Machine-learning estimates, not calculations

Compound  Functional  Remark  Work of separation [J/m²]
Fm-3m BaO(100) on I-4 Cu2ZnGeTe4(001)  estimated r2SCAN+rVV10  -  1.03
HfN(100) [Fm-3m] grown on LiOH(001) [P4/nmm]  estimated r2SCAN+rVV10  this method failed a lab check: work of separation  0.84